# Approximate values from a learned model for real and hypothetical materials (not calculations)

CoPt2Te6 [P-31m] by ML-r²SCAN+rVV10 → bare plasma frequency ω_pl 3.6 eV
Ca3LaO4 [Pm-3m] by ML-r²SCAN → bare plasma frequency ω_pl 4.0 eV